Estimated by a model fitted to DFT

| Crystal | Theory | Remark | Work per unit area to separate the interface into two free surfaces [J/m2] |
|---|---|---|---|
| Fm-3m NaCl(100) on C2/c Bi2Ti4O11(100) | ML-r2SCAN+rVV10 | - | 0.22 |
| Pm-3n V3Sb(110) on Fd-3m Lu2Ti2O7(110) | ML-r2SCAN+rVV10 | this method failed a lab check: work of separation | 2.39 |
| film of ScPd$_{3}$(100) on Nb$_{2}$C(011) | ML-r2SCAN+rVV10 | - | 3.19 |
| film of FeB(001) on Sr(0001) | ML-r2SCAN+rVV10 | - | 1.86 |
| film of YbIn(100) on YSe(100) | ML-r2SCAN+rVV10 | - | 1.27 |
| film of PtSi(101) on fcc Co(100) | ML-r2SCAN+rVV10 | - | 3.6 |
| film of Nb$_{3}$Au(100) on CuAu(001) | ML-r2SCAN+rVV10 | - | 4.3 |
| Fm-3m Au(100) on Pm-3m Cu3Au(110) | ML-r2SCAN+rVV10 | - | 2.98 |
| film of Mg$_{4}$Ta$_{2}$O$_{9}$(0001) on BaAgP(0001) | ML-r2SCAN+rVV10 | - | 0.97 |
| film of ErMg(111) on LiBr(110) | ML-r2SCAN+rVV10 | this method failed a lab check: work of separation | 0.67 |
| film of YNi$_{2}$(111) on ZrCoBi(100) | ML-r2SCAN+rVV10 | this method failed a lab check: work of separation | 2.63 |
| film of Ca$_{3}$SiO(001) on ScVO$_{4}$(101) | ML-r2SCAN+rVV10 | - | 1.79 |